Surrogate-model predictions

Crystal  Space group  System  Functional  Remark  Result
C  -  interstitial Pt [+1], diamond-cubic  estimated HSE06  -  rate-limiting migration barrier 3.84 eV
monoclinic HfO2  -  Si_O-Li_i pair  estimated HSE06  -  binding energy at E_F = the conduction band's bottom 0.37 eV
ZB GaAs  -  B_Ga-F_i pair  ML-estimated HSE06  shallow levels aren't counted  position of the +1/-1 level above the VBM 0.31 eV
SiC  -  interstitial Mo atom in the +2 charge state, 3C  ML-estimated HSE06  -  rate-limiting migration barrier 2.64 eV
crystalline InGaZnO4, with Ga and Zn ordered in rows  -  Ga occupying one Zn site adjacent to Cr at an interstitial site  surrogate HSE06  -  binding energy associated with Ga_Zn(+1) + Cr_i(+3) → Ga_Zn–Cr_i(+4) -1.52 eV
β-Si3N4  -  Y_Si-V_Si pair  ML-HSE06  -  defect-pair binding energy for Y_Si(-1) + v_Si(-4) → Y_Si–v_Si(-5) -0.86 eV
α-Al2O3  R-3c  one Cl atom in place of a host O atom adjacent to Se substituting for O  surrogate HSE06  shallow levels aren't counted  transition level below conduction band (+4/+3) 8.06 eV
wurtzite AlN  -  P_N-N_i complex  ML-HSE06  -  binding energy (attraction positive) for P_N(0) + N_i(-1) → P_N–N_i(-1) 0.5 eV
silicon  -  C_Si substitution paired with Lu replacing a Si atom  surrogate HSE06  -  binding energy of the pair in charge state 0 1.05 eV
α-quartz SiO2  -  vacancy of O next to interstitial K  ML-predicted HSE06  -  binding energy (positive if they attract) (v_O(0) + K_i(+1) → v_O–K_i(+1)) 0.15 eV
SiGe, ordered as zinc blende (the real alloy is random)  -  bismuth atom occupying a silicon site next to an antimony atom occupying a silicon site  surrogate HSE06  -  equilibrium binding energy at mid-gap -0.33 eV
bixbyite In2O3  -  Na_In-C_i complex  ML-HSE06  -  binding energy for E_F pinned at mid-gap 4.56 eV
cuprite Cu2O  -  one Sb atom in place of a host Cu atom and a single Ga atom replacing Cu side by side  estimated HSE06  -  stabilization energy of the pair in Ga_Cu(0) + Sb_Cu(+1) → Ga_Cu–Sb_Cu(+1) 0.24 eV
fluorite CaF2  -  As on F's site next to Na on Ca's site  ML-predicted HSE06  -  binding energy for all-neutral constituents 3.64 eV
tetragonal ZrO2  -  interstitially diffusing Co carrying total charge 0  estimated r2SCAN  -  activation energy for migration 1.56 eV
diamond-cubic Ge  -  C on Ge's site next to interstitial Mn  estimated HSE06  -  binding energy (positive if they attract) (between neutral defects) 0.36 eV
quartz-type GeO2  -  interstitial C next to interstitial Li  ML-estimated HSE06  shallow levels aren't counted  +3/+1 thermodynamic level (from VBM) 2.38 eV
hafnon, HfSiO4  -  Ni on Hf's site next to Si on Hf's site  ML-estimated HSE06  shallow levels aren't counted  thermodynamic 0/-1 level above the valence band 1.69 eV
WS2  P63/mmc  migration of interstitial arsenic, bulk 2H, charge +3  ML-predicted r2SCAN  -  migration barrier 1.22 eV
β-Ga2O3  -  1NN complex of one Ga atom in an interstitial position with a single Ta atom replacing Ga  surrogate HSE06  -  E_B (neutral) 0.69 eV
zinc-blende InP  -  Cd on In's site next to interstitial Co  surrogate HSE06  -  binding energy of the 0 complex 0.49 eV
cubic Sc2O3  Ia-3  K replacing a Sc atom paired with an extra, interstitial Ni atom  estimated HSE06  shallow levels aren't counted  thermodynamic +3/+2 level above the valence band 0.48 eV
wurtzite GaN  -  Cl on the N sublattice in the first coordination shell of the Al_Ga substitutional defect  ML-predicted HSE06  shallow levels aren't counted  transition level below conduction band (+2/0) 0.23 eV
SnO  P4/nmm  As migration by the interstitial mechanism, tetragonal, charge +1  surrogate HSE06  -  energy barrier for diffusion (excluding formation) 0.86 eV